Machine-learning estimates for materials that may not exist (not first-principles results)

[ML-r²SCAN+rVV10 with HSE06 band edges] P-6m2 NbN(10-12) on P63/mmc SrAgP(10-10) (remark: this method failed a lab check): Schottky barrier to the conduction band = 0.76 eV
[ML-r²SCAN+rVV10 with HSE06 band edges] Mo5Ge3 (110) (I4/mcm) on top of silica (100) (I-42d), lattice match 2 (remark: this method failed a lab check): Schottky barrier to the conduction band = 3.19 eV